# Surrogate-model predictions for possibly hypothetical materials

[ML-r²SCAN] amorphous SiO2/HfO2 with a mixed-oxide dipole layer (50% B, 50% Mg) (remark: a learned potential made the glass; this method failed a lab check; the HfO2 is largely crystalline): threshold voltage shift = -0.281 V
[ML-r²SCAN] V3SnZn4 (F-43m): bulk modulus = 105 GPa
[ML-r2SCAN+rVV10 with HSE06 band edges] Mg2VS3 (P-3m1), S on Mg's site, in the growth that favours it most (remark: further charges may be stable): defect formation energy E^f for a mid-gap Fermi level = 2.40 eV
[ML-HSE06 with spin–orbit coupling] InGaP (50% In)/AlGaAs (18.75% Al) heterojunction grown on InP(001) (remark: this method failed a lab check): Ev(In0.5Ga0.5P) - Ev(Al0.1875Ga0.8125As) = -0.32 eV
[ML-r2SCAN+rVV10] amorphous Ni97H3 at 3.152 g/cm³ (remark: a learned potential made the glass): energy of formation from the elements = 0.35 eV/atom
[ML-r2SCAN+U] Mn3As6O11 (P-3m1): mh = 5.8 m_e
[ML-HSE] (1 1 1)-oriented FrH surface (Fm-3m), from the bulk band edges: ionisation energy = 3.16 eV
[ML-r²SCAN] ordered Hf0.25Ti0.75Mo3 (I4/mmm): intrinsic resistivity at 300 K = 12.4 μΩ-cm
[ML-r²SCAN] (0 0 1)-oriented Yb2V2C3 surface (C2/m): vacuum work function = 2.78 eV
[ML-r²SCAN] largely disordered AuRu/amorphous Al2O3 stack, with 7 interfacial O atoms per nm² (remark: a learned potential made the glass): rigid work of separation = 1.88 J/m²
[ML-r²SCAN] CaNi2In3 (Cm), Ni and In on each other's sites, charge: 0: ΔE for site exchange of a nearby atom pair = 1.29 eV
[ML-HSE06 with spin–orbit coupling] Ge/AlGaAs (43.75% Al) heterojunction grown on GaAs0.5P0.5(001) (remark: this method failed a lab check): Ec(Al0.4375Ga0.5625As) - Ec(Ge) = 0.14 eV
[ML-r²SCAN] W (Pm-3n), dilute Pd solute: heat of solution ΔH_sol from the pure element = 0.66 eV
[ML-r²SCAN] Pb2Cu7(VO4)6 (P-1): mh = 12.0 m_e
[ML-DFT-LDA] (2 1 1)-oriented ErTiHg2 surface (Fm-3m): vacuum work function = 3.91 eV
[ML-r²SCAN] C8H7NO4 (P21/c): isotope-pure κph at T = 300 K, averaged over directions (BTE, r2SCAN) = 1.54 W m⁻¹ K⁻¹
[ML-r²SCAN] Rh12Ir3Pt (P4/mmm), (103) surface: γ_surf = 2.54 J/m²
[ML-r2SCAN with HSE06 band edges] PtIn2 in contact with Si (111) (remark: this method failed a lab check): barrier height ΦBn = 0.74 eV
[ML-r²SCAN] LaGa2 (Cmcm), Ga and La on each other's sites, charge: 0: ΔE for site exchange of a nearby atom pair = 3.71 eV
[ML-r2SCAN+rVV10] BaCu2O2 (112) with a MnPd (101) overlayer (remark: this method failed a lab check): work of separation (WoS) = 1.78 J/m²
[ML-r²SCAN] a-HfO2–Na2O–Ta2O5 (77.3 mol% HfO2, 20.9 mol% Na2O, 1.8 mol% Ta2O5) (remark: a learned potential made the glass): static dielectric constant ε0 = 15.3
[ML-r²SCAN] Ti13Ga3B20 (P-6m2): modulus of rigidity = 186 GPa
[ML-r2SCAN+rVV10] a-TiO2–Na2O–B2O3 (63.9 mol% TiO2, 29.9 mol% Na2O, 6.1 mol% B2O3) (remark: a learned potential made the glass): mass density ρm = 3.16 g cm⁻³
[ML-HSE] SbO(PO4) (Pna21): predicted band gap = 4.63 eV